Estimates for ideal, clean interfaces

## tetragonal Zr5Te4(110) with a CsCl-type ThTe(100) overlayer
ML-predicted r2SCAN+rVV10 results
work of separation: 2.18 J/m²

## trigonal Li2ZrF6(10-11) with a hexagonal AlN(10-10) overlayer
ML-predicted r2SCAN+rVV10 results
work of separation: 1.08 J/m²

## hexagonal MgB2(10-11) with a tetragonal Hf3Ge2(110) overlayer
ML-predicted r2SCAN+rVV10 results
work of separation: 3.08 J/m²

## bcc Cs(100) with a cubic YMg(100) overlayer
ML-predicted r2SCAN+rVV10 results
work of separation: 0.53 J/m²